Estimated by a model fitted to DFT

With ML-r2SCAN+rVV10, we obtain for the Pm$\bar{3}$m ScAl$_3$(110)/Ibam SiSe$_2$(110) interface (remark: this method failed a lab check: work of separation) a work of separation of 0.67 J/m².